Task: estimate the ML-DFT-r2SCAN result for Cl2O in Imm2 (at 300 K).
Answer: frequency below which heat is carried (50%) 63.7 cm-1

Task: estimate the ML-r2SCAN+rVV10 result for Ca5Mg3Zn3Cu2P8 in P-1 (at 300 K).
Answer: frequency below which heat is carried (50%) 53.9 cm-1

Q: What does ML-DFT-r2SCAN give for KCr5Se8 in C2/m (at 300 K)?
A: The frequency below which heat is carried (50%) is 65.1 cm-1.

Task: estimate the ML-DFT-r2SCAN result for pyrochlore gadolinium stannate (at 300 K).
Answer: frequency below which heat is carried (50%) 49.8 cm-1

Q: What does ML-r2SCAN+rVV10 give for Al3InGa2N6 in C2/c (at 300 K)?
A: The frequency below which heat is carried (50%) is 77.4 cm-1.

Q: What does ML-DFT-r2SCAN give for AgIr2S4 in P2_1/m (at 300 K)?
A: The frequency below which heat is carried (50%) is 47.7 cm-1.

Q: What does ML-DFT-r2SCAN give for SmBi2O4I in P4/mmm (at 300 K)?
A: The frequency below which heat is carried (50%) is 61.3 cm-1.

Q: What does ML-r2SCAN+U give for NiRhAsBr6 in P-31c (at 300 K)?
A: The frequency below which heat is carried (50%) is 34.2 cm-1.